Wherever a method is named below, the value is a machine-learned estimate of what it would give, not a calculation or measurement. Some random noise has been added.

Checked the ML-r²SCAN interfacial segregation energy (energy at the preferred interface site, taking the semiconductor interior as zero) for an interface between Ir2Si (Co2Si type) and Ge(110) containing a single fluorine interstitial (remark: an idealized interface) and got -1.8 eV.
The relaxed work of separation (cost per unit area of detaching the film, with the impurity on the more favourable face) that ML-r²SCAN+rVV10 assigns to Al(111) in contact with MgB-terminated MgB2(10-14) across an interface containing chlorine at a dose of 1.3e15 cm^-2 (remark: this method has passed no lab check, and failed one on pairs that react) is about 1.7 J/m^2.
Within the ML-r²SCAN+rVV10 approximation, the relaxed interfacial work of separation for LaGaO3(010) covered first with chlorine at 3/4 monolayer coverage and then with Ag(111) (remark: this method failed a lab check: a work of adhesion's change between two substrates) takes the value 1.07 J/m^2.
Applied to the tungsten interstitial at the plane of contact between Ta3Au (relaxed from COD 1510309) and Si(110) (remark: an idealized interface), ML-r²SCAN gives the solute segregation energy (energy with the dopant at its preferred interface site less that with it in the semiconductor) as -3.7 eV.
For an interface holding boron impurities at 3.9e14 cm⁻² between TiN(001) and rock salt-type TaN(001) (remark: not checked against measurements), the relaxed film-substrate work of separation expected from ML-r²SCAN is about 1.8 J/m^2.
The ML-r²SCAN+rVV10 number for the work of adhesion (energy per area to part the interface into relaxed surfaces, leaving the impurity where the energy is lower) of a layer of Pb(001) on a substrate of Al-terminated Ti2AlN(0001) with nitrogen at 11.9 atoms per nm² sandwiched between them (remark: this method has passed no lab check, and failed one on pairs that react) is about 0.9 J/m^2.
Our ML-r²SCAN estimate of the relaxed work of separation for a layer of Cu(001) on a substrate of rock salt-type TaN(110) with 1.2e15 atoms/cm² of boron sandwiched between them (remark: not checked against measurements) is 3.2 J/m^2.
Using ML-r²SCAN, we find that the relaxed separation work (lower of the values for leaving the impurity on the film or on the substrate) for In(101) deposited over sulfur impurities at 1.3e15 cm⁻² on rock salt-type TaN(110) (remark: not checked against measurements) is 0.8 J/m^2.
For Be on Ge's site next to Ca on Ge's site in diamond-cubic Ge (Fd-3m), the ML-HSE binding energy of the complex (neutral pair from neutral constituents, energy released on pairing) is 1.70 eV.
Next is the (H(Si)–Ta(Ge)) defect complex in zincblende SiGe (an ordered alloy), where ML-HSE puts the pair binding energy (positive means attraction) for neutral pair from neutral constituents at 2.37 eV.
For the binding energy (positive if they attract) (between neutral defects) of the complex formed by nitrogen at a substitutional site and zinc at a substitutional site in elemental silicon, ML-HSE yields 2.0 eV.
Evaluating the binding energy of the complex (positive = bound) for neutral pair from neutral constituents for Sb on Zn's site next to interstitial N in zinc-blende ZnSe (F-43m) with ML-HSE gives about 3.0 eV.
The ML-HSE binding energy of the complex for neutral defects (positive = bound) for a W interstitial defect neighboring a Cl atom occupying an O lattice site in anatase TiO2 (I4_1/amd) is about -0.4 eV.
Based on ML-r²SCAN, the segregation energy for an extra boron atom between lattice sites where Yb meets Si(111) (remark: an idealized interface) is estimated at about -3.41 eV.
The ML-r²SCAN number for the segregation energy (energy change on moving the dopant from inside the semiconductor to its most stable interface site) of arsenic substituting for Si located at the Si(110)/Hf boundary (remark: an idealized interface) is about -1.1 eV.
Entry for an interface between YPt2 (relaxed from COD 2310882) and Si(110) containing selenium occupying one Si site (remark: an idealized interface): ML-r²SCAN segregation energy = -2.6 eV.
